Machine-learning estimates for materials that may not exist (not first-principles results):

Crystal; Symmetry; Method; States at the Fermi level [per eV per atom]
LaNi12B6; R-3m, No. 166; ML-r²SCAN; 0.487
CaPd4SbBi2; P4/mmm, No. 123; ML-r²SCAN; 0.390
YRh4Zn2Al; R-3m, No. 166; ML-r²SCAN; 0.365
HfCoPdAl; P3m1; ML-r²SCAN; 0.478
Y10Sc6Ga3Sb22; I41md, No. 109; ML-r²SCAN+rVV10; 0.206
Hf3Ru2Pd; P4/mmm, No. 123; ML-r²SCAN; 0.560
CaPd2Si2; I4/mmm, No. 139; ML-r²SCAN; 0.501
EuZnSi; P63/mmc; ML-r²SCAN; 0.657
Mg3Rh2Al9; Immm, No. 71; ML-r²SCAN; 0.301
Si3NbIn2; Cmmm, No. 65; ML-r²SCAN; 0.357
V2IrPt5; Amm2, No. 38; ML-r²SCAN; 0.88
NbScW2As3; Cm, No. 8; ML-r²SCAN; 0.346